ML-r2SCAN+rVV10 predicts that non-crystalline Al0.42Ba0.34Y0.24O1.16N0.11 (remark: a learned potential made the glass) has a mean bond length of 2.342 Å.
ML-r2SCAN+rVV10 predicts that non-crystalline HfO2–Lu2O3–TiO2–Al2O3 (50.6 mol% HfO2, 15.4 mol% Lu2O3, 25.9 mol% TiO2, 8 mol% Al2O3) (remark: a learned potential made the glass) has a mean bond length of 2.082 Å.
ML-r2SCAN+rVV10 predicts that amorphous P40Al32Hf28 oxide (remark: a learned potential made the glass) has a mean bond length of 1.819 Å.
ML-r2SCAN+rVV10 gives amorphous Sb39Ge30Se31 (remark: a learned potential made the glass) a mean bond length of 2.642 Å.